{"formula": "amorphous Al53Cu47 oxynitride with 20% N", "xc": "ML-r2SCAN+rVV10", "remark": "a learned potential made the glass", "E-modulus [GPa]": 121}
{"formula": "amorphous Al72Bi28 oxide", "xc": "ML-r2SCAN+rVV10", "remark": "a learned potential made the glass", "E-modulus [GPa]": 104}
{"formula": "amorphous Sn77Zn23 oxide", "xc": "ML-r2SCAN+rVV10", "remark": "a learned potential made the glass", "E-modulus [GPa]": 123}
{"formula": "amorphous In48Zn35Sn10Hf7 oxide", "xc": "ML-r2SCAN+rVV10", "remark": "a learned potential made the glass", "E-modulus [GPa]": 109}
{"formula": "amorphous Sr53Si47 oxynitride with 18% N", "xc": "ML-r2SCAN+rVV10", "remark": "a learned potential made the glass", "E-modulus [GPa]": 72}
{"formula": "amorphous La67Ta13Al11Zr9 oxide", "xc": "ML-r2SCAN+rVV10", "remark": "a learned potential made the glass", "E-modulus [GPa]": 90}
{"formula": "amorphous Sb16As13Ge8S63", "xc": "ML-r2SCAN+rVV10", "remark": "a learned potential made the glass", "E-modulus [GPa]": 16.4}
{"formula": "amorphous Al37Y27Si22Hf14 oxide", "xc": "ML-r2SCAN+rVV10", "remark": "a learned potential made the glass", "E-modulus [GPa]": 116}
{"formula": "(HfO2)0.444(ZrO2)0.386(Al2O3)0.17 glass", "xc": "ML-r2SCAN+rVV10", "remark": "a learned potential made the glass", "E-modulus [GPa]": 147}
{"formula": "(SnO2)0.79(GeO2)0.185(Ga2O3)0.026 glass", "xc": "ML-r2SCAN+rVV10", "remark": "a learned potential made the glass", "E-modulus [GPa]": 116}
{"formula": "amorphous W49B23P18Si10", "xc": "ML-DFT (r2SCAN)", "remark": "a learned potential made the glass; the modulus is about 15% above a fully relaxed glass's", "E-modulus [GPa]": 224}
{"formula": "Ge15Te71S14 glass", "xc": "ML-r2SCAN+rVV10", "remark": "a learned potential made the glass", "E-modulus [GPa]": 18.9}
{"formula": "(GeO2)0.335(La2O3)0.156(SiO2)0.289(HfO2)0.22 glass", "xc": "ML-r2SCAN+rVV10", "remark": "a learned potential made the glass", "E-modulus [GPa]": 81}
{"formula": "amorphous Zn49P24B19Al8 oxide", "xc": "ML-r2SCAN+rVV10", "remark": "a learned potential made the glass", "E-modulus [GPa]": 70}
{"formula": "(In2O3)0.505(La2O3)0.297(SiO2)0.198 glass", "xc": "ML-r2SCAN+rVV10", "remark": "a learned potential made the glass", "E-modulus [GPa]": 88}
{"formula": "Co59Pb21B20 glass", "xc": "ML-DFT (r2SCAN)", "remark": "a learned potential made the glass; the modulus is about 15% above a fully relaxed glass's", "E-modulus [GPa]": 81}